Estimates, from a fitted model

Working with Rb2SmCu3Te4? Remember its ML-estimated band gap is 1.27 eV.
Working with Sr2MnW2O7? Remember its ML-estimated band gap is 1.40 eV.